Machine-learning estimates, not calculations

crystal, space group, case, method, result
zinc-blende GaSb, -, Sn interstitial with charge -2, ML-predicted r2SCAN, energy barrier for diffusion (excluding formation) 0.91 eV
GeO2, P42/mnm, "0 state of Mo in interstitial configuration, rutile", ML-r2SCAN, kinetic barrier to long-range diffusion 1.61 eV
ZnS, F-43m, "diffusing Mo interstitials in the +1 charge state, zinc-blende", ML-predicted r2SCAN, hopping barrier for long-range diffusion 0.97 eV
Y3Al5O12, -, "Co_i carrying total charge +2, garnet", ML-predicted r2SCAN, migration barrier 0.71 eV
silicon, -, N interstitial carrying total charge 0, ML-estimated HSE06, migration barrier 1.08 eV
Si2N2O, Cmc21, "W migration by the interstitial mechanism, orthorhombic, charge +1", estimated r2SCAN, diffusion barrier 0.79 eV
SiC, F-43m, "vacancy-mediated potassium diffusion, 3C, on Si's site, paired with a vacancy of Si, charge +1", ML-estimated r2SCAN, activation energy for migration 5.49 eV
hcp Ru, -, Lu substituting Ru and migrating via a Ru vacancy, estimated r2SCAN, migration enthalpy 2.64 eV
Y2O3, Ia-3, "0 state of the interstitial Te atom, bixbyite", estimated r2SCAN, long-range migration barrier 1.12 eV
θ-Al2O3, -, substitutional P on the O sublattice diffusing with a O vacancy in charge state 0, surrogate r2SCAN, diffusion barrier 3.49 eV
tetragonal SrTiO3, -, As(i)^+1, ML-HSE06, hopping barrier for long-range diffusion 1.09 eV
GaAs, F-43m, "interstitial O atom carrying total charge -2, zinc-blende", ML-r2SCAN, diffusion barrier 1.83 eV
β-Si3N4, -, mobile interstitial Nb with charge +2, estimated HSE06, migration barrier 1.25 eV
wurtzite ZnO, -, mobile interstitial Pd in charge state +3, estimated r2SCAN, migration enthalpy 0.94 eV
ZrO2, P42/nmc, "vacancy-mediated Ge diffusion, tetragonal, on Zr's site, paired with a vacancy of Zr, charge -4", ML-predicted HSE06, migration barrier 3 eV
BN, F-43m, "Co migration by the interstitial mechanism, zinc-blende, charge +1", estimated r2SCAN, migration barrier 1.71 eV
CdTe, F-43m, "La_Cd–V_Cd pair [-1], zinc-blende", ML-predicted r2SCAN, migration barrier 1.43 eV
C, Fd-3m, "Re_C–V_C pair, q = 0, diamond-cubic", ML-predicted r2SCAN, rate-limiting migration barrier 7.56 eV
InP, F-43m, "Pd interstitial, q = +1, zinc-blende", ML-predicted r2SCAN, migration enthalpy 0.47 eV
bixbyite Sc2O3, -, Li_Sc + V_Sc complex carrying total charge -5, estimated r2SCAN, activation energy for migration 1.85 eV
fcc Ag, -, Na_Ag–V_Ag complex, ML-r2SCAN, long-range migration barrier 0.81 eV
HfSiO4, -, "Ar in interstitial configuration, q = -2, zircon-type", ML-r2SCAN, rate-limiting migration barrier 0.56 eV
BAs, -, "Ag_B–V_B pair in charge state -3, zinc-blende", ML-estimated HSE06, kinetic barrier to long-range diffusion 3.94 eV
ZnTe, -, "Mo_Zn bound to a nearest-neighbour Zn vacancy carrying total charge -3, zinc-blende", surrogate r2SCAN, diffusion barrier 1.43 eV
MoS2, P63/mmc, "diffusing Re interstitials carrying total charge +2, bulk 2H", ML-estimated r2SCAN, migration energy 1.34 eV
YOF, R-3m, "vacancy-mediated Hf_Y (V_Y partner), q = -2, rhombohedral", ML-predicted r2SCAN, migration enthalpy 3.33 eV
"In0.5Ga0.5As, with In and Ga in alternate (001) planes (the real alloy is mostly random)", -, Ti on interstitial sites carrying total charge 0, ML-predicted r2SCAN, migration energy 0.98 eV
WC-type TaN, -, vacancy-mediated Cl_Ta (V_Ta partner), estimated r2SCAN, diffusion barrier 4.03 eV
zinc-blende GaP, -, +1 state of Mn substituting Ga and migrating via a Ga vacancy, surrogate HSE06, activation energy for migration 2.29 eV
In2O3, -, "Al_int in charge state +1, bixbyite", surrogate HSE06, long-range migration barrier 1.27 eV
rhombohedral LiTaO3, -, interstitial Sb atoms in the -1 charge state, ML-predicted r2SCAN, kinetic barrier to long-range diffusion 0.76 eV
bcc W, -, vacancy-mediated Ge_W (V_W partner), surrogate r2SCAN, migration enthalpy 2.2 eV